To the reader: each result here is what a machine-learned model estimates the named functional would give, not a calculation or measurement. Some random noise has been added.

For one cobalt atom in an interstitial position sitting between the PdGa film and the Si(110) surface (remark: an idealized interface), the estimated r²SCAN segregation energy per atom (most stable interface position minus a position inside the semiconductor) is -2.1 eV.
The short answer is that the estimated HSE06 E_bind (neutral defects, > 0 is attractive) for the complex formed by a nitrogen vacancy and vanadium at an interstitial site in wurtzite aluminum nitride is 3.22 eV.
The estimated r²SCAN result for the dopant segregation energy of the La (fcc)/Si(001) heterointerface hosting phosphorus substituting for Si (remark: an idealized interface) is -1.6 eV.
Using estimated HSE06, we find that the pair binding energy (energy cost of separating the pair) for neutral defects for an Al substitutional on Mo neighboring an As substitutional on S in 2H-MoS2 (P63/mmc) is 0.0 eV.
For Hf on Si's site next to interstitial Mn in zinc-blende SiGe (F-43m, an ordered alloy), the estimated HSE06 binding energy E_b (neutral defects, > 0 is attractive) is 0.82 eV.
The predicted binding energy of the complex for neutral defects (energy cost of separating the pair) for H on N's site next to interstitial Ti in wurtzite GaN (P63mc), using estimated HSE06, is 2.1 eV.
Density functional theory with estimated r²SCAN+rVV10 puts the relaxed adhesion energy (work per area to split the interface, minimized over which surface keeps the impurity) for the Cu(001)/HfSiO4(101) stack with 6.0 atoms of oxygen per square nanometre between the layers (remark: this method failed a lab check: a work of adhesion's change between two substrates) at 1.0 J/m².
Going by estimated HSE06, the complex binding energy (neutral pair from neutral constituents, energy cost of separating the pair) for the complex formed by a vanadium-for-aluminum substitution and a tellurium-for-nitrogen substitution in 2H-AlN should be 0.4 eV.
The estimated HSE06 E_bind (neutral defects, positive means attraction) for interstitial Pt next to interstitial Ti in HfZrO4 (Pc, an ordered alloy) is about 1.3 eV.
